crystal  space group  case  method  remark  result
trigonal PtS₂(0001) on monoclinic Al₂O₃(100)  -  -  ML-r2SCAN+rVV10 with HSE06 band edges  -  valence band offset ΔEv (positive if lower in Al₂O₃) 2.00 eV
CuBiO₂  P2₁/m  (1 1 2̄)-oriented surface, from the bulk band edges  ML-r2SCAN+rVV10  -  ionization potential 4.64 eV
YNi2As2  I4/mmm  -  ML-DFT (r2SCAN)  -  G 52 GPa
Os3CuAl6  P4/mmm  Os and Al on each other's sites, charge: 0  ML-DFT (r2SCAN)  -  close anti-site pair energy 2.62 eV
Ga2Te3  F-43m  -  ML-r2SCAN+rVV10  -  αV/3 at room temperature 9.6 ppm/°C
GaAs₀.₈₇₅Sb₀.₁₂₅/InP, strained to GaAs (001)  -  -  ML-HSE06 with spin–orbit coupling  this method failed a lab check  valence band offset ΔEv (positive if lower in InP) 0.49 eV
Sr2TaVO6  I4/mmm  -  ML-r2SCAN+U  -  G 102 GPa
Sr4Sc5TlSe7  P4/mmm  (221) surface  ML-DFT (r2SCAN)  -  surface energy per unit area 0.52 J/m^2
non-crystalline Nb₇₈Zr₂₂  -  -  ML-r2SCAN+rVV10  a learned potential made the glass  density (d) 7.82 g/cm³
β-Al₀.₂₅Ga₁.₇₅O₃/β-Al₀.₅In₀.₅GaO₃, strained to β-Al₁.₂₅In₀.₂₅Ga₀.₅O₃ (010)  -  -  an ML model of a dielectric-dependent hybrid with spin–orbit coupling  this method failed a lab check  conduction band offset ΔEc (positive if lower in β-Al₀.₂₅Ga₁.₇₅O₃) -0.41 eV
Co₂Si contact to β-Ga₂O₃(001)  -  -  ML-DFT (r2SCAN)  -  interfacial energy 1.95 J/m^2
C₁₁H₇S  P2₁  -  ML-r2SCAN+rVV10  -  hole effective mass 5.5 m_e
RhMg₂Sr  Cmcm  Sr–Rh antisite pair, charge: 0  ML-DFT (r2SCAN)  -  close anti-site pair energy 3.04 eV
WCdHf₂N₃  Cmcm  (0 2 1)-oriented surface  an ML model of the study of adsorption in HSE06 (starting from r2SCAN+rVV10's structures)  -  HSE06 adsorption energy of S -2.45 eV
BiNa₂LaO₂Se₂  P4mm  -  ML-DFT (r2SCAN)  without LO-TO splitting  highest Γ-point phonon frequency 452 cm-1
Sr₅Zn₇Si₇Pd₂Ru₂  P2₁/c  -  ML-DFT (r2SCAN)  -  bare plasma frequency ωpl 2.66 eV
Nb₃ClO₆F₂  P4mm  -  ML-DFT (r2SCAN)  without LO-TO splitting  highest Γ-point phonon frequency 954 cm-1
As₁₆Se₈₂W₂ glass  -  -  ML-r2SCAN+rVV10  a learned potential made the glass  density (d) 4.33 g/cm³
AuPdRhNb  I4̄m2  -  ML-DFT (r2SCAN)  -  ΔEf -0.39 eV per atom
Nb₇N₆  P1̄  (2 1̄ 5)-oriented surface  ML-DFT (r2SCAN)  -  work function φ 3.08 eV
rhombohedral Bi₂Te₂Se(0001) grown on tetragonal Cu₂CdSiTe₄(001)  -  -  ML-r2SCAN+rVV10  this method failed a lab check  work of interfacial separation 0.37 J/m^2
AuBaRb₂BO₃  P6₃/mmc  -  ML-hybrid DFT (HSE06)  -  estimated energy gap 2.77 eV
Ac4InGaPN  I4/mmm  (112) surface  ML-r2SCAN+rVV10  -  work function φ 2.73 eV
Ga₅Nb₆  P6₃/mmc  (0001)-oriented surface  ML-DFT (r2SCAN)  -  surface energy per unit area 2.09 J/m^2
In(101) on W2C(101) (ζ-Fe2N structure)  -  -  ML-r2SCAN+rVV10  this method failed a lab check  work of separation (WoS) 2.46 J/m^2
amorphous Al66La34 oxynitride with 41% N  -  -  ML-r2SCAN+rVV10  a learned potential made the glass  Young's modulus (Y) 120 GPa
monolayer GaSe on ZrSiSe  -  -  ML-r2SCAN+rVV10  -  rigid work of separation 0.26 J/m^2
hexagonal LaSeF(101̄0) grown on monoclinic BaTi₂O₅(101̄)  -  -  ML-r2SCAN+rVV10  this method failed a lab check  work of interfacial separation 1.00 J/m^2
Ge₀.₆₇Zn₀.₂₁Hf₀.₁₂O₁.₇₉ glass  -  -  ML-DFT (r2SCAN)  a learned potential made the glass  εs 9.6
Pt₃LiSi  P6/mmm  (0001)-oriented surface  ML-DFT (r2SCAN)  -  work function φ 4.43 eV
AgW on amorphous HfSiO4 with 4.5 O/nm² between them  -  -  ML-DFT (r2SCAN)  a learned potential made the glass  unrelaxed work of adhesion 1.41 J/m^2
Pna21 BeSiN2(010) on R-3c LaAlO3(01-12)  -  -  ML-r2SCAN+rVV10 with HSE06 band edges  -  valence band offset ΔEv (positive if lower in LaAlO₃) 0.28 eV